Surrogate-model predictions

- 4H-SiC (P63mc), In on Si's site next to vanadium (V, which isn't a vacancy) on Si's site: ML-predicted hybrid DFT (HSE06) binding energy Eb for neutral defects (energy cost of separating the pair) 1.43 eV
- Al2O3 (R-3c), Cl migration by the vacancy mechanism, corundum, on O's site, paired with a vacancy of O, charge -1: ML-estimated hybrid DFT (HSE06) migration barrier 5.34 eV